Surrogate-model predictions

Pb (111) on top of rutile-structured GeO2 (101) by surrogate r²SCAN+rVV10 (remark: this method failed a lab check: a work of adhesion's change between two substrates) => interfacial cleavage energy 0.68 J/m2
ZnCO3 (10-14)/Bi2O2Te (112) junction by surrogate r²SCAN+rVV10 => work of separation (WoS) 0.45 J/m2
ScPt3 (110)/PaIr3 (110) junction by surrogate r²SCAN+rVV10 => work of separation (WoS) 5.58 J/m2
Fm-3m Ni(110) on P63/mmc Co(0001) by surrogate r²SCAN+rVV10 => work of separation (WoS) 3.9 J/m2
CaSe (100)/SnO (001) junction by surrogate r²SCAN+rVV10 => work of separation (WoS) 0.29 J/m2
Ag (110)/rhombohedral InSe (0001) junction by surrogate r²SCAN+rVV10 (remark: this method failed a lab check: work of separation) => work of separation (WoS) 0.62 J/m2
TaB2 (0001)/rhombohedral Al2O3 (11-23) junction by surrogate r²SCAN+rVV10 (remark: this method failed a lab check: work of separation) => work of separation (WoS) 2.26 J/m2
Ti (0001)/Bi2O2S (021) junction by surrogate r²SCAN+rVV10 (remark: this method failed a lab check: work of separation) => work of separation (WoS) 3.93 J/m2
FePt (001)/HfGeTe4 (010) junction by surrogate r²SCAN+rVV10 (remark: this method failed a lab check: work of separation) => work of separation (WoS) 2.2 J/m2
Pnnm CaBr2(100) on P63/mmc MoS2(0001) by surrogate r²SCAN+rVV10 => work of separation (WoS) 0.16 J/m2
Mo2GaC (10-12)/TaRu (101) junction by surrogate r²SCAN+rVV10 => work of separation (WoS) 4.42 J/m2
Fm-3m Pt(110) on F-43m TiNiSn(110) by surrogate r²SCAN+rVV10 (remark: this method failed a lab check: work of separation) => work of separation (WoS) 4.44 J/m2